Learned estimates of DFT results (not simulated directly).

ML-r²SCAN predicts that amorphous Nb37Ta33Ge30 oxide (remark: a learned potential made the glass) has a static relative permittivity ε_r of 14.6.

ML-r²SCAN gives amorphous 52.2SnO₂–24.2In₂O₃–23.6ZrO₂ (mol%) (remark: a learned potential made the glass) a static relative permittivity ε_r of 16.6.

ML-r²SCAN predicts that titanium niobium zirconium oxide glass (Ti0.6Nb0.21Zr0.19O2.105) (remark: a learned potential made the glass) has a static relative permittivity ε_r of 28.3.

ML-r²SCAN gives niobium titanium tungsten silicon oxide glass (Nb0.37Ti0.28W0.24Si0.11O2.425) (remark: a learned potential made the glass) a static relative permittivity ε_r of 16.4.

ML-r²SCAN gives amorphous Cu81Ti13La6 oxide (remark: a learned potential made the glass) a static relative permittivity ε_r of 16.8.

ML-r²SCAN predicts that Si25.7Ca17.8O31.1N25.4 glass (remark: a learned potential made the glass) has a static relative permittivity ε_r of 10.4.

ML-r²SCAN predicts that Zn22.8Al18.9Zr6.8O24.7N26.8 glass (remark: a learned potential made the glass) has a static relative permittivity ε_r of 14.2.

ML-r²SCAN predicts that amorphous Ge31Sb8P61 (remark: a learned potential made the glass) has a static relative permittivity ε_r of 17.8.

ML-r²SCAN gives aluminum titanium silicon oxide glass (Al0.49Ti0.39Si0.12O1.755) (remark: a learned potential made the glass) a static relative permittivity ε_r of 13.2.

ML-r²SCAN gives Ge-Sb-Te glass (33 at.% Sb and 32 at.% Te, balance Ge) (remark: a learned potential made the glass) a static relative permittivity ε_r of 36.8.

ML-r²SCAN predicts that Ag-Si-S glass (24 at.% Si and 21 at.% S, balance Ag) (remark: a learned potential made the glass) has a static relative permittivity ε_r of 17.9.

ML-r²SCAN gives lanthanum zirconium hafnium titanium oxide glass (La0.43Zr0.33Hf0.13Ti0.11O1.785) (remark: a learned potential made the glass) a static relative permittivity ε_r of 23.8.

ML-r²SCAN predicts that Al42.6Mg5.8O15.5N36.1 glass (remark: a learned potential made the glass) has a static relative permittivity ε_r of 10.0.

ML-r²SCAN gives amorphous Si61C39 oxynitride with 47% N (remark: a learned potential made the glass) a static relative permittivity ε_r of 6.03.

ML-r²SCAN predicts that amorphous La55Mo45 oxide (remark: a learned potential made the glass) has a static relative permittivity ε_r of 18.2.

ML-r²SCAN gives Sn-B-O glass (cation ratio Sn:B = 86:14) (remark: a learned potential made the glass) a static relative permittivity ε_r of 13.8.

ML-r²SCAN gives amorphous Ni59Ti41 oxide (remark: a learned potential made the glass) a static relative permittivity ε_r of 20.1.

ML-r²SCAN gives amorphous Ta78Zr22 oxide (remark: a learned potential made the glass) a static relative permittivity ε_r of 19.8.

ML-r²SCAN gives Ta-Ge-S-P glass (30 at.% Ge, 27 at.% S and 12 at.% P, balance Ta) (remark: a learned potential made the glass) a static relative permittivity ε_r of 19.5.

ML-r²SCAN predicts that S-Se-Ga glass (44 at.% Se and 6 at.% Ga, balance S) (remark: a learned potential made the glass) has a static relative permittivity ε_r of 6.88.

ML-r²SCAN predicts that Se-Si-Hf glass (44 at.% Si and 7 at.% Hf, balance Se) (remark: a learned potential made the glass) has a static relative permittivity ε_r of 9.1.

ML-r²SCAN predicts that amorphous In82Ge15Sn3 oxide (remark: a learned potential made the glass) has a static relative permittivity ε_r of 15.1.

ML-r²SCAN gives (Ba0.8Zn0.2)O glass (remark: a learned potential made the glass) a static relative permittivity ε_r of 17.4.

ML-r²SCAN predicts that hafnium silicon aluminum oxide glass (Hf0.51Si0.4Al0.09O1.955) (remark: a learned potential made the glass) has a static relative permittivity ε_r of 10.3.

ML-r²SCAN predicts that zinc germanium tungsten tin oxide glass (Zn0.42Ge0.33W0.21Sn0.04O1.79) (remark: a learned potential made the glass) has a static relative permittivity ε_r of 10.5.

ML-r²SCAN predicts that silicon phosphorus boron zirconium oxide glass (Si0.6P0.24B0.11Zr0.05O2.065) (remark: a learned potential made the glass) has a static relative permittivity ε_r of 4.38.

ML-r²SCAN gives strontium silicon aluminum oxide glass (Sr0.47Si0.33Al0.2O1.43) (remark: a learned potential made the glass) a static relative permittivity ε_r of 9.5.

ML-r²SCAN gives amorphous Sn57Al26Ga17 oxide (remark: a learned potential made the glass) a static relative permittivity ε_r of 12.9.

ML-r²SCAN predicts that Se-As-Si-Ge glass (35 at.% As, 12 at.% Si and 3 at.% Ge, balance Se) (remark: a learned potential made the glass) has a static relative permittivity ε_r of 9.1.

ML-r²SCAN predicts that Zr31.8Mg8O37.3N22.9 glass (remark: a learned potential made the glass) has a static relative permittivity ε_r of 25.7.

ML-r²SCAN predicts that Ta28.7Y5.5O37.5N28.3 glass (remark: a learned potential made the glass) has a static relative permittivity ε_r of 24.4.

ML-r²SCAN gives (In0.43Al0.32Ga0.25)2O3 glass (remark: a learned potential made the glass) a static relative permittivity ε_r of 12.4.